# Values estimated by a neural network for materials that may not exist (not simulated directly)

Crystal  Space group  System  Functional  Result
Al2 Se4 Sr1  Cmcm  -  ML-r²SCAN+rVV10 shifted to the HSE06 gap  RI (long-wavelength limit) 2.32
Co2 F6 Mg1  Pnnm  -  ML-r²SCAN+U  CB1–CB2 separation within the CBM spin channel 0.00 eV
Sm2Hf2O7 pyrochlore  -  -  ML-r²SCAN and HSE06  IIR of the strongest band 6037 km/mol
P1 Se3 Y1  P-1  -  ML-r²SCAN+rVV10 and r²SCAN  ΣI_IR 1206 km/mol
Mg8ZnAg6Pd  P-3c1  -  ML-r2SCAN  cohesive energy per atom 2.51 eV atom⁻¹
Ba1 Co1 O8 Se2  P-1  temperature: 300 K  ML-r²SCAN+U  percent of lattice heat conduction due to interband phonon tunneling 24.3
O4 Pd1 Zn2  P4_122  -  ML-GW (G0W0 from r²SCAN)  estimated band gap with SOC 2.68 eV
Be2 In5 S14 Tb3  Pnnm  -  ML-r²SCAN+rVV10 and r²SCAN  ΣI_IR 10696 km/mol
C2 Ca2 O1 S6 Zn1  P-42_1m  -  ML-r2SCAN  frequency of the highest longitudinal optical (LO) mode at the Γ point 1577 cm^-1
Ca3 Mn1 Ni1 O6  P-1  -  ML-r²SCAN+U shifted to the HSE06 gap  constringence 19.8
Re(0001)/scheelite-type CaWO4(001) stack  -  -  ML-r²SCAN+rVV10  interlayer distance at the interface 1.79 Å
Cs1 Gd1 O8 P2 Zn1  C2/c  -  ML-r2SCAN  stiffness matrix element C11 92 GPa
Sc3CS2  Fddd  -  ML-r2SCAN  Debye characteristic temperature 643 K
N10 O1 P6 Zn1  P2_1/c  -  ML-r²SCAN with spin–orbit coupling  coefficient α of the SOC-induced valence-band spin splitting 0.0000 eV Å
LiPb(11-20)/NaCl(100) junction  -  -  ML-r²SCAN+rVV10  interface dipole potential 1.12 eV
C4 N2 Sc12 Se3 Zn3  P4/nmm  -  ML-r2SCAN  visible transmittance T_vis at a film thickness of 10 nm 39.0 %